Crystal	Theory	Remark	Result
non-crystalline La2O3–Al2O3–MgO (55.7 mol% La2O3, 18.3 mol% Al2O3, 26.1 mol% MgO)	ML-r2SCAN	a learned potential made the glass	formation energy -3.33 eV/atom
non-crystalline Ta2O5–Al2O3–ZrO2 (60.6 mol% Ta2O5, 22.9 mol% Al2O3, 16.5 mol% ZrO2)	ML-r2SCAN+rVV10	a learned potential made the glass	formation energy -3.11 eV/atom
Ni3B/CdZnTe2(110)	ML-r2SCAN with HSE06 band edges	this method failed a lab check	electron barrier 0.50 eV
non-crystalline Ga62Se38 (at.%)	an ML model of a learned potential	-	density 4.68 g/cm³